Machine-learning estimates, not calculations

According to surrogate HSE06, a boron atom occupying a carbon lattice site paired with a platinum atom occupying a silicon lattice site in 4H-silicon carbide in P6₃mc (remark: shallow levels aren't counted) has a transition level above valence band (0/-1) of 1.4 eV.
At the surrogate HSE06 level, Mg on Al's site next to Nb on Al's site in α-Al2O3 in R-3c (remark: shallow levels aren't counted) shows a transition level above valence band (-1/-2) of 7.51 eV.
According to ML-estimated HSE06, a sulfur atom occupying an oxygen lattice site paired with a carbon interstitial in baddeleyite-type hafnium dioxide (remark: shallow levels aren't counted) has a transition level above valence band (-2/-3) of 5.31 eV.
At the estimated HSE06 level, a phosphorus atom occupying a nitrogen lattice site paired with a vanadium interstitial in gallium(III) nitride (GaN) (remark: shallow levels aren't counted) shows a transition level above valence band (+1/0) of 2.94 eV.